ML-HSE06+SOC gives the Si1−xGex (x = 0.4375)/In0.125Al0.3125Ga0.5625P0.875Sb0.125 heterojunction grown on Si0.25Ge0.75(001) (remark: this method failed a lab check) a conduction-band edge of the second layer above that of the first layer of 0.33 eV.